According to ML-r2SCAN+rVV10, TiC (100) on Al (111), coincidence cell 4 (remark: this method failed a lab check) has a work of separation W_sep of 2.3 J m-2.
At the ML-r2SCAN+rVV10 level, hexagonal C (0001) on BeO (101̄0) (remark: this method failed a lab check) shows a work of separation W_sep of 0.3 J m-2.
At the ML-r2SCAN+rVV10 level, Cmcm YSi(010) on C2/m In2Ge2O7(110) (remark: this method failed a lab check) shows a work of separation W_sep of 2.4 J m-2.
At the ML-r2SCAN+rVV10 level, Mo (110) on Ag₄SiO₄ (101) (remark: this method failed a lab check) shows a work of separation W_sep of 3.2 J m-2.
At the ML-r2SCAN+rVV10 level, BaAu₂P₄ (011) on OsSb₂ (110) (remark: this method failed a lab check) shows a work of separation W_sep of 1.2 J m-2.
At the ML-r2SCAN+rVV10 level, BaF₂ (110) on GdTaO₄ (001) (remark: this method failed a lab check) shows a work of separation W_sep of 0.7 J m-2.
According to ML-r2SCAN+rVV10, LaNi₂ (100) on Hf₂Si (101) (remark: this method failed a lab check) has a work of separation W_sep of 3.3 J m-2.
According to ML-r2SCAN+rVV10, GaAs (110) on PrOCl (001) (remark: this method failed a lab check) has a work of separation W_sep of 0.3 J m-2.
According to ML-r2SCAN+rVV10, NiSi₂ (110) on cubic C (111), coincidence cell 2 (remark: this method failed a lab check) has a work of separation W_sep of 5.1 J m-2.
At the ML-r2SCAN+rVV10 level, NiS (112̄0) on MnS (100) (remark: this method failed a lab check) shows a work of separation W_sep of 0.8 J m-2.
At the ML-r2SCAN+rVV10 level, InGaP₂ (112) [zincblende (110)] on NiTiO₃ (0001) (remark: this method failed a lab check) shows a work of separation W_sep of 0.8 J m-2.
At the ML-r2SCAN+rVV10 level, Ag₂BaSnSe₄ (001) on AlF₃ (0001), coincidence cell 3 (remark: this method failed a lab check) shows a work of separation W_sep of 0.7 J m-2.